Formula; Space group; System; Theory; Remark; Result
CdGeSe3; C2221; Ge on Cd's site; ML-r²SCAN+rVV10 with HSE06 band edges; further charges may be stable; trap level Et − Ev (0/-) 1.9 eV
Al8CGe4Hf2Mn2Ti3; P3, No. 143; -; ML-r2SCAN; -; estimated energy band gap 0.0 eV
AgOSY; Pcca, No. 54; silver monovacancy, in the growth that favours it most; ML-r²SCAN with HSE06 band edges; further charges may be stable; defect formation energy at mid-gap -0.1 eV
CuSi; Pnma, No. 62; -; ML-r²SCAN, quasi-harmonic to first order; -; mean linear thermal expansion coefficient at 300 K from r2SCAN 13 ppm/K